Wherever a method is named below, the value is a machine-learned estimate of what it would give, not a calculation or measurement. Some random noise has been added.

For a palladium atom occupying a calcium lattice site complexed with hafnium in an interstitial position in fluorite CaF2, the binding energy (neutral defects, positive if bound) expected from surrogate DFT-HSE06 is 6.0 eV.
Going by surrogate DFT-HSE06, the binding energy (neutral pair from neutral constituents, positive = bound) for a substitutional C impurity at the Se site neighboring a S interstitial defect (C_Se–S_i) in 2H-WSe2 (P63/mmc) should be about 2.39 eV.
Within surrogate DFT-HSE06, the binding energy (positive if they attract) (between neutral defects) for the Pt<sub>i</sub>–Na<sub>i</sub> center in α-quartz GeO<sub>2</sub> comes to 1.79 eV.
The association energy (positive = bound) for neutral defects obtained with surrogate DFT-HSE06 for the Ge(Ti)–Si(O) pair in anatase (TiO2) is 0.7 eV.
We consider a Sb–Zn defect pair (Sb_C–Zn_i) in cubic diamond (carbon), for which the surrogate DFT-HSE06 pair binding energy (neutral pair from neutral constituents, isolated defects minus complex) is 0.6 eV.
